# Approximate values from a learned model for possibly hypothetical materials (not simulated directly)

Q: What does ML-r2SCAN give for HgZnSi$_{2}$As$_{4}$ (Pca2$_{1}$, No. 29)?
A: The magnitude of the hydrostatic piezoelectric strain constant is 0.48 pC/N.

Task: estimate the ML-r2SCAN result for Ba$_{8}$Cd$_{2}$Sb$_{2}$O$_{15}$ (P2$_{1}$2$_{1}$2$_{1}$, No. 19).
Answer: magnitude of the hydrostatic piezoelectric strain constant 0.03 pC/N

Q: What does ML-r2SCAN give for ordered Hf$_{0.5}$Ti$_{0.5}$O$_{2}$ (Cm, No. 8)?
A: The magnitude of the hydrostatic piezoelectric strain constant is 3.93 pC/N.

Q: What does ML-r²SCAN and HSE06 give for CaCoSeS (P6$_{3}$mc, No. 186)?
A: The magnitude of the hydrostatic piezoelectric strain constant is 1.59 pC/N.

Task: estimate the ML-r²SCAN+rVV10 and r²SCAN result for RhIrSb$_{2}$Se$_{2}$ (P2$_{1}$, No. 4).
Answer: magnitude of the hydrostatic piezoelectric strain constant 0.22 pC/N

Q: What does ML-r2SCAN give for BaZn$_{2}$CrN$_{4}$ (Pmn2$_{1}$, No. 31)?
A: The magnitude of the hydrostatic piezoelectric strain constant is 0.82 pC/N.

Q: What does ML-r2SCAN give for Sc$_{2}$TaNbIr$_{2}$O$_{12}$ (P4$_{2}$nm, No. 102)?
A: The magnitude of the hydrostatic piezoelectric strain constant is 1.76 pC/N.

Q: What does ML-r2SCAN give for Rb$_{4}$CdV$_{5}$O$_{15}$Cl (P4, No. 75)?
A: The magnitude of the hydrostatic piezoelectric strain constant is 17.68 pC/N.

Q: What does ML-r²SCAN+rVV10 and r²SCAN give for CsSnP (Pmn2$_{1}$, No. 31)?
A: The magnitude of the hydrostatic piezoelectric strain constant is 2.42 pC/N.

Q: What does ML-r2SCAN give for BaCa$_{3}$Ti$_{4}$O$_{12}$ (Pm, No. 6)?
A: The magnitude of the hydrostatic piezoelectric strain constant is 21.00 pC/N.

Q: What does ML-r²SCAN+rVV10 and r²SCAN give for Mg2TeSe (R3m)?
A: The magnitude of the hydrostatic piezoelectric strain constant is 0.32 pC/N.

Task: estimate the ML-r²SCAN+rVV10 and r²SCAN result for CdMgGaTe$_{3}$ (Cm, No. 8).
Answer: magnitude of the hydrostatic piezoelectric strain constant 0.55 pC/N